Estimates for ideal, clean interfaces

Fm-3m TbTe(100) on Pnma TcP3(100) by ML-estimated r²SCAN+rVV10 (remark: this method failed a lab check: work of separation) → work of separation 1.39 J/m²
hexagonal Cr2AlC(0001) covered by cubic YZn(100) by ML-estimated r²SCAN+rVV10 → work of separation 3.8 J/m²
hexagonal Na3Sb(0001) covered by cubic Cu3Au(111) by ML-estimated r²SCAN+rVV10 (remark: this method failed a lab check: work of separation) → work of separation 0.9 J/m²
hexagonal SrAg5(10-10) covered by face-centered cubic Rh(100) by ML-estimated r²SCAN+rVV10 → work of separation 2.75 J/m²
antifluorite K2S(110) covered by face-centered cubic Ni(111) by ML-estimated r²SCAN+rVV10 (remark: this method failed a lab check: work of separation) → work of separation 1.02 J/m²
cubic ZrO2(110) covered by cubic TiN(100) by ML-estimated r²SCAN+rVV10 (remark: this method failed a lab check: work of separation) → work of separation 1.58 J/m²
hexagonal MoS2(0001) covered by CrVO4-type InVO4(010) by ML-estimated r²SCAN+rVV10 → work of separation 0.28 J/m²
rhombohedral B(10-11) covered by rhombohedral Bi(01-12) by ML-estimated r²SCAN+rVV10 (remark: this method failed a lab check: work of separation) → work of separation 1.8 J/m²
orthorhombic Y3Ge5(010) covered by hexagonal HfB2(0001) by ML-estimated r²SCAN+rVV10 → work of separation 3.33 J/m²
tetragonal TaRu(110) covered by α-V3S(110) by ML-estimated r²SCAN+rVV10 → work of separation 3.78 J/m²
cubic ScN(100) covered by cubic TaC(100) by ML-estimated r²SCAN+rVV10 (remark: this method failed a lab check: work of separation) → work of separation 3.55 J/m²
MoSi2(101) with an Ag(111) overlayer by ML-estimated r²SCAN+rVV10 (remark: this method has passed no lab check, and failed one on pairs that react) → work of separation 2.32 J/m²
Fd-3m NdMg2(110) on P4/mbm Mo3B2(201) by ML-estimated r²SCAN+rVV10 → work of separation 3.16 J/m²
tetragonal HfH2(112) covered by tetragonal Zr5Te4(100) by ML-estimated r²SCAN+rVV10 → work of separation 0.85 J/m²
tetragonal WB(001) covered by CuAu-type NbIr(110) by ML-estimated r²SCAN+rVV10 → work of separation 5.33 J/m²
monoclinic GdNbO4(010) covered by monoclinic Mg3P2O8(011) by ML-estimated r²SCAN+rVV10 → work of separation 0.82 J/m²
cubic KBr(100) covered by CsCl-type VTc(110) by ML-estimated r²SCAN+rVV10 (remark: this method failed a lab check: work of separation) → work of separation 0.45 J/m²
V(110) on CoSi2(111) (fluorite structure) by ML-estimated r²SCAN+rVV10 (remark: this method has passed no lab check, and failed one on pairs that react) → work of separation 4.63 J/m²
rhombohedral La2GeI2(0001) covered by cubic CdTe(111)A by ML-estimated r²SCAN+rVV10 → work of separation 0.23 J/m²
Pnma Ir2Si(010) on Pca21 ZrO2(110) by ML-estimated r²SCAN+rVV10 (remark: this method failed a lab check: work of separation) → work of separation 2.13 J/m²
tetragonal InGaP2(001) [zincblende (100)] covered by CrB-type NiB(111) by ML-estimated r²SCAN+rVV10 (remark: this method failed a lab check: work of separation) → work of separation 1.32 J/m²
trigonal ZrS2(0001) covered by cubic HfRu(100) by ML-estimated r²SCAN+rVV10 (remark: this method failed a lab check: work of separation) → work of separation 2.59 J/m²
Pm-3m VIr3(110) on Im-3m W(100) by ML-estimated r²SCAN+rVV10 → work of separation 5.97 J/m²
Pm-3m KZnF3(100) on Fd-3m C(100) by ML-estimated r²SCAN+rVV10 → work of separation 0.87 J/m²
monoclinic La2SiO5(10-1) covered by hexagonal Re(0001) by ML-estimated r²SCAN+rVV10 (remark: this method failed a lab check: work of separation) → work of separation 1.32 J/m²
Pm-3m BaMoO3(110) on P-43m Cu3TaSe4(110) by ML-estimated r²SCAN+rVV10 (remark: this method failed a lab check: work of separation) → work of separation 0.95 J/m²
hexagonal Na3Sb(10-10) covered by cubic CdF2(110) by ML-estimated r²SCAN+rVV10 → work of separation 1.25 J/m²
trigonal Sm2O2S(0001) covered by cubic Fe(110) by ML-estimated r²SCAN+rVV10 (remark: this method failed a lab check: work of separation) → work of separation 1.88 J/m²
trigonal SiO2(01-11) covered by rhombohedral PdCoO2(01-15) by ML-estimated r²SCAN+rVV10 (remark: this method failed a lab check: work of separation) → work of separation 1.42 J/m²
rhombohedral InSe(0001) covered by tetragonal PbTiO3(100) by ML-estimated r²SCAN+rVV10 → work of separation 0.33 J/m²
tetragonal RbAlF4(001) covered by cubic V3Sn(100) by ML-estimated r²SCAN+rVV10 (remark: this method failed a lab check: work of separation) → work of separation 0.18 J/m²
RuAl(110) on LaGaO3(120) (orthorhombic perovskite structure) by ML-estimated r²SCAN+rVV10 (remark: this method failed a lab check: a work of adhesion's change between two substrates) → work of separation 1.66 J/m²